Output of a DFT surrogate for possibly hypothetical materials (not calculations)

Crystal; Space group; Case; Functional; Remark; Result
amorphous Mg₀.₆₈Si₀.₃₂O₀.₆₇₄N₀.₄₃₁; -; -; ML-r2SCAN; a learned potential made the glass; formation energy -2.13 eV/atom
NbH2S6; Fdd2; -; ML-HSE06; -; electronic permittivity 4.51
amorphous 41.3TiO₂–19.4Ta₂O₅–29.7ZrO₂–9.7Al₂O₃ (mol%); -; -; ML-r2SCAN+rVV10; a learned potential made the glass; formation energy -3.28 eV/atom
Yb₃Si₅ deposited on CdSe (0001̄); -; -; ML-r2SCAN; -; interface energy -0.62 J/m²
cubic ZnSe (110)/orthorhombic GdScO₃ (100) stack; -; -; ML-r2SCAN+rVV10; this method failed a lab check; work of separation 1.14 J/m²
film of monoclinic CuNbO₃ (110) on rhombohedral CrI₃ (0001); -; -; ML-r2SCAN+rVV10 with HSE06 band edges; -; valence offset (film less substrate) -0.56 eV
dilithium selenide (Li₂Se); Fm3̄m, cubic; -; ML-HSEsol; -; estimated band gap 3.83 eV
SrGeF4; P4/nmm; (001) surface; ML-r2SCAN+rVV10; -; surface energy 0.22 J/m2
Pb (001)/WO₃ (010) (monoclinic tungsten trioxide type) stack; -; -; ML-r2SCAN+rVV10 with HSE06 band edges; -; electron barrier 0.08 eV
GaLa/a-Al₂O₃; -; -; ML-r2SCAN; a learned potential made the glass; unrelaxed work of separation 2.49 J/m²
amorphous 73.7SiO₂–21.1ZnO–5.3Y₂O₃ (mol%); -; -; ML-r2SCAN with HSE06's shift; "a learned potential made the glass; this method failed a lab check"; estimated Tauc gap 5.53 eV
Sb₃Pb/a-Al₂O₃; -; -; ML-r2SCAN; "a learned potential made the glass; this method failed a lab check"; effective work function 4.34 eV